Learned estimates of DFT results for materials that may not exist:

Task: estimate the ML-r2SCAN with HSE06's shift result for hafnium-carbon-sulfur glass (45 at.% Hf, 8 at.% C and 47 at.% S) (remark: a learned potential made the glass; this method failed a lab check).
Answer: estimated optical band gap (Tauc) 2.76 eV